{"compound": "amorphous Se79Ta11Mg10 oxide", "method": "an ML model of a learned potential", "density [g cm⁻³]": 4.03}